a-Co89Zn4P7 (at.%) by ML-DFT-r2SCAN (remark: a learned potential made the glass; the modulus is about 15% above a fully relaxed glass's) -> E 153 GPa
orthorhombic Ni1 O6 Sr2 Zr1 (Imm2) by ML-r2SCAN+U -> bulk elastic modulus 161 GPa